A fitted model's guesses:

When Sn2SeTe (P21/c, no. 14) (temperature: 300) is calculated with ML-r²SCAN+rVV10, the κL (avg., isotopically pure, 300 K, r2SCAN-BTE) is 1.06 W/(m·K).
We ran ML-r²SCAN+rVV10 on GaInRb2Te4 (I4/mcm, no. 140) and found that its κL (avg., isotopically pure, 300 K, r2SCAN-BTE) is 1.34 W/(m·K).
We ran ML-r2SCAN meta-GGA on HfY3SrN5 (C2/c, no. 15) (temp. 300 K) and found that its lattice thermal conductivity without isotope scattering is 6.6 W/(m·K).
We ran ML-r2SCAN meta-GGA on PtNiTeO6 (P42nm, no. 102) (temp. 300 K) and found that its lattice thermal conductivity without isotope scattering is 27.2 W/(m·K).